Calculated results with some random noise added

approximate HSE06 run on monoclinic gallium(III) oxide, N-Al pair (N_{O}–Al_{Ga}) (remark: Al_Ga–N_O(+4) has rearranged away from the named sites; Al_Ga–N_O(+3) has rearranged away from the named sites; the host may rearrange around Al_Ga–N_O(+4)) finished: (+3/+4) transition level above the valence band = 1.61 eV
approximate HSE06 run on rhombohedral perovskite LAO, vacancy-Ca pair (V_{La}–Ca_{La}) (remark: the host may rearrange around Ca_La–v_La(+1); a lower state of Ca_La–v_La(+1) may be missing) finished: complex binding energy (positive if bound) for Ca_{La}^0 + V_{La}^+1 -> (Ca_{La}–V_{La})^+1 = 1.41 eV
approximate HSE06 run on HfO2 in Pca21, C on O's site next to C on O's site (remark: a level of C_O–C_O may be missing) finished: complex binding energy (positive if bound) for neutral pair from neutral constituents = 4.98 eV
approximate r²SCAN run on rock-salt magnesia in Fm-3m, cubic, interstitial C diffusion, q=0, unpaired electrons: 2 finished: migration barrier in all three dimensions = 2.69 eV
approximate r²SCAN run on β-silicon nitride in P6_3/m, hexagonal, interstitial B diffusion, q=-1 finished: migration energy (Em) parallel to [0 0 1] = 0.21 eV
approximate HSE06 run on alpha-Al2O3 in R-3c, Ca on Al's site next to Ga on Al's site (remark: some electrons of Ca_Al–Ga_Al(-3) may be the host's own) finished: (-3/-1) transition level below the conduction band = -0.13 eV
approximate r²SCAN run on hcp ruthenium metal in P6_3/mmc, hexagonal, diffusion of Ru-site Cu via Ru vacancies finished: migration barrier in all three dimensions = 2.23 eV
approximate HSE06 run on diamond cubic Si in Fd-3m, In on Si's site next to Pt on Si's site finished: complex binding energy (positive if bound) for In_{Si}^-1 + Pt_{Si}^0 -> (In_{Si}–Pt_{Si})^-1 = 0.94 eV
approximate HSE06 run on 4H-silicon carbide, O-C pair (O_{i}–C_{i}) finished: complex binding energy (positive if bound) for C_{i}^0 + O_{i}^-2 -> (C_{i}–O_{i})^-2 = 1.3 eV
approximate HSE06 run on wurtzite aluminum nitride in P6_3mc, hexagonal, Ga-Be pair (Ga_{Al}–Be_{Al}) finished: complex binding energy (positive if bound) for Be_{Al}^0 + Ga_{Al}^0 -> (Be_{Al}–Ga_{Al})^0 = -0.23 eV
approximate r²SCAN run on ordered crystalline IGZO in P2/m, monoclinic, interstitial Sn diffusion, q=+4 (remark: In r2SCAN a form with the displaced host atom further from the guest, or the host further rearranged, lies up to 0.9 eV below the lowest compact form) finished: migration energy (Em) parallel to [0 1 0] = 1.78 eV
approximate HSE06 run on cubic indium(III) phosphide in F-43m, cubic, H-Cd pair (H_{i}–Cd_{In}) finished: complex binding energy (positive if bound) for neutral pair from neutral constituents = 2.13 eV
approximate r²SCAN run on rutile stannic oxide in P4_2/mnm, tetragonal, interstitial P diffusion, q=+5 (remark: r2SCAN's barrier changed by +0.60 eV from the smaller supercell to the larger, so it may not be converged in the cell's size) finished: migration energy (Em) parallel to [0 0 1] = 1.57 eV
approximate r²SCAN run on zinc-blende ZnTe in F-43m, cubic, interstitial Cl diffusion, q=-1 finished: migration barrier in all three dimensions = 0.91 eV
approximate HSE06 run on cubic BAs in F-43m, Si on As's site next to Si on As's site finished: (-2/-1) double acceptor level below the conduction band = 1.54 eV
approximate HSE06 run on wurtzite gallium(III) nitride in P6_3mc, hexagonal, S-S pair (S_{N}–S_{N}) finished: complex binding energy (positive if bound) for Fermi energy at the valence band edge = -0.43 eV
approximate HSE06 run on wurtzite zinc(II) oxide in P6_3mc, hexagonal, In-F pair (In_{Zn}–F_{O}) finished: (0/+2) transition level above the valence band = 3.18 eV
approximate r²SCAN run on GaSb in F-43m, S migration by the interstitial mechanism, zinc-blende, charge 0 (remark: The final single points moved r2SCAN's barrier by -0.23 eV, so it depends on the k-points, or on which electronic state a run finds) finished: migration barrier in all three dimensions = 0.59 eV
approximate HSE06 run on α-calcium fluoride, Ca-site vacancy (remark: the host may rearrange around v_Ca(0)) finished: (-1/0) acceptor level above the valence band = 1.47 eV
approximate r²SCAN run on fcc nickel in Fm-3m, cubic, diffusion of Ni-site Ag via Ni vacancies finished: migration barrier in all three dimensions = 1.38 eV
approximate HSE06 run on rutile titania in P4_2/mnm, tetragonal, interstitial He diffusion, q=0 finished: migration energy (Em) parallel to [0 0 1] = 0.16 eV
approximate r²SCAN run on YOF in R-3m, vanadium migration by the interstitial mechanism, rhombohedral, charge +2, unpaired electrons: 3 (remark: r2SCAN's barrier changed by +0.32 eV from the smaller supercell to the larger, so it may not be converged in the cell's size; In r2SCAN the search met a form with two or more host atoms on other elements' sites, 3.3 eV under the path's top) finished: migration barrier in all three dimensions = 4 eV
approximate HSE06 run on alpha-quartz SiO2 in P3221, Ga on Si's site next to Mg on Si's site (remark: Ga_Si–Mg_Si(-3) may not be converged) finished: (-3/-2) triple acceptor level above the valence band = 4.47 eV
approximate HSE06 run on h-BN in P63/mmc, Al on B's site next to Mg on B's site (remark: Al_B–Mg_B(+1) has rearranged away from the named sites; Al_B–Mg_B(0) has rearranged away from the named sites) finished: (0/+1) donor level above the valence band = 0.79 eV